Estimated by a model fitted to DFT

Within ML-estimated r2SCAN+rVV10, orthorhombic magnesium tetraboride (100) on an orthorhombic Ag₂BaSnSe₄(010) substrate is found to have a separation work of 0.62 J m-2.
Within ML-estimated r2SCAN+rVV10, CsCl-type TbMg(100) on a cubic yttrium dihydride (111) substrate is found to have a separation work of 1.69 J m-2.
cubic ZrRh₃(100) on a face-centered cubic platinum(111) substrate was studied in ML-estimated r2SCAN+rVV10, where its separation work equals 4.99 J m-2.
Within ML-estimated r2SCAN+rVV10, P4/mbm Nb3Si2(110) on P21/m Pt6Si5(001) is found to have a separation work of 4.03 J m-2.
antifluorite diiridium phosphide (110) on a γ-Ni(110) substrate was studied in ML-estimated r2SCAN+rVV10, where its separation work equals 3.83 J m-2.
Within ML-estimated r2SCAN+rVV10, orthorhombic dimolybdenum carbide (010) on a tetragonal Ba₂ZrO₄(110) substrate (remark: this method failed a lab check: work of separation) is found to have a separation work of 1.85 J m-2.
Within ML-estimated r2SCAN+rVV10, hexagonal technetium(10-10) on a cubic barium sulfide (100) substrate (remark: this method failed a lab check: work of separation) is found to have a separation work of 1.62 J m-2.
tetragonal Ta₂Ni(101) on a tetragonal NbPd₃(101) substrate was studied in ML-estimated r2SCAN+rVV10, where its separation work equals 5.5 J m-2.
Within ML-estimated r2SCAN+rVV10, P-6m2 ZrTe(10-11) on P42/mnm TiO2(100) (remark: this method failed a lab check: work of separation) is found to have a separation work of 1.65 J m-2.
γ-Ni(111) on a hexagonal tantalum diboride (10-11) substrate was studied in ML-estimated r2SCAN+rVV10, where its separation work equals 4.38 J m-2.
Within ML-estimated r2SCAN+rVV10, tetragonal BaNb₇O₉(001) on a tetragonal PdHg(101) substrate is found to have a separation work of 1.06 J m-2.
the interface between lithium(110) and Li-terminated lithium aluminate (101) (γ-LiAlO2 type) was studied in ML-estimated r2SCAN+rVV10 (remark: this method failed a lab check: a work of adhesion's change between two substrates), where its ideal work of separation (W_sep) equals 0.86 J m-2.
hexagonal tantalum diboride (10-11) on a rhombohedral RbLaS₂(0001) substrate was studied in ML-estimated r2SCAN+rVV10 (remark: this method failed a lab check: work of separation), where its separation work equals 0.29 J m-2.
P63/mmc Hf(10-10) on P4/nmm LaSF(001) was studied in ML-estimated r2SCAN+rVV10 (remark: this method failed a lab check: work of separation), where its separation work equals 1.84 J m-2.
Within ML-estimated r2SCAN+rVV10, the interface between antimony(0001) and magnesium tungstate (010) (wolframite type) (remark: this method failed a lab check: a work of adhesion's change between two substrates) is found to have an ideal work of separation (W_sep) of 0.31 J m-2.
Within ML-estimated r2SCAN+rVV10, wurtzite-derived Mg₂PN₃(100) on a rhombohedral molybdenum disulfide (0001) substrate is found to have a separation work of 0.48 J m-2.